Surrogate-model predictions

Fm-3m NaCl(100) on P-3m1 Mg3Sb2(0001) by estimated r²SCAN+rVV10 → ideal work of separation 0.48 J m⁻²
rhombohedral SrSn₂As₂(0001) on top of cubic Nb₃Pt(111) by estimated r²SCAN+rVV10 → ideal work of separation 2.51 J m⁻²
cubic AlP(111)B on top of trigonal BaMg₂As₂(0001) by estimated r²SCAN+rVV10 → ideal work of separation 0.7 J m⁻²
orthorhombic WP₂(010) on top of orthorhombic NiSi(011) by estimated r²SCAN+rVV10 → ideal work of separation 2.92 J m⁻²
Fe2P-type Pd₂Si(101̄0) on top of 6H SiC(0001)A by estimated r²SCAN+rVV10 (remark: this method failed a lab check: work of separation) → ideal work of separation 3.2 J m⁻²
cubic LiBr(110) on top of hexagonal GaN(112̄0) by estimated r²SCAN+rVV10 → ideal work of separation 0.8 J m⁻²
tetragonal Ni₂B(110) on top of hexagonal Zr(101̄0) by estimated r²SCAN+rVV10 → ideal work of separation 4.64 J m⁻²
Fm-3m ScSb(100) on P3121 B2O3(01-11) by estimated r²SCAN+rVV10 (remark: this method failed a lab check: work of separation) → ideal work of separation 0.34 J m⁻²
monoclinic Nb₂Se(001) on top of A15 W(100) by estimated r²SCAN+rVV10 → ideal work of separation 2.8 J m⁻²
4H SiC(101̄0) on top of pyrochlore Gd₂Ti₂O₇(100) by estimated r²SCAN+rVV10 → ideal work of separation 1.8 J m⁻²
D0a Cu₃Al(001) on top of orthorhombic TlAgTe(001) by estimated r²SCAN+rVV10 (remark: this method failed a lab check: work of separation) → ideal work of separation 1.4 J m⁻²
Fm-3m Rb2O(111) on P63/mmc MoS2(0001) by estimated r²SCAN+rVV10 → ideal work of separation 0.43 J m⁻²
Cu3Au-type HfIr₃(111) on top of oP₁₀-CrB₄(001) by estimated r²SCAN+rVV10 → ideal work of separation 5.36 J m⁻²
Immm K2PtS2(011) on I4/mmm La2O2Te(101) by estimated r²SCAN+rVV10 → ideal work of separation 0.53 J m⁻²
bct In(001) on top of TiSi₂(010) (Cmcm) by estimated r²SCAN+rVV10 → ideal work of separation 1.9 J m⁻²
tetragonal Ba₂Nb₅O₉(001) on top of CsCl-type PrMg(100) by estimated r²SCAN+rVV10 → ideal work of separation 1.99 J m⁻²
cubic LaH₂(110) on top of cubic GaP(110) by estimated r²SCAN+rVV10 (remark: this method failed a lab check: work of separation) → ideal work of separation 1.85 J m⁻²
tetragonal Nb₃Si₂(100) on top of orthorhombic LaRh(111) by estimated r²SCAN+rVV10 → ideal work of separation 2.98 J m⁻²
orthorhombic BaAg₂(011) on top of cubic TmAu(100) by estimated r²SCAN+rVV10 → ideal work of separation 1.67 J m⁻²
tetragonal Sn(110) on top of hexagonal AlB₂(101̄2) by estimated r²SCAN+rVV10 → ideal work of separation 1.35 J m⁻²
orthorhombic V₂B₃(010) on top of tetragonal Sr₄P₂O(001) by estimated r²SCAN+rVV10 (remark: this method failed a lab check: work of separation) → ideal work of separation 1.39 J m⁻²
orthorhombic Ti₉Se₂(010) on top of rhombohedral LiPb(101̄1) by estimated r²SCAN+rVV10 → ideal work of separation 1.45 J m⁻²
tetragonal Nb₅Te₄(100) on top of cubic PbF₂(110) by estimated r²SCAN+rVV10 (remark: this method failed a lab check: work of separation) → ideal work of separation 0.2 J m⁻²
CuAu(101) deposited on Mg-terminated aluminium diboride-type MgB₂(0001) by estimated r²SCAN+rVV10 (remark: this method has passed no lab check, and failed one on pairs that react) → ideal work of separation 2.77 J m⁻²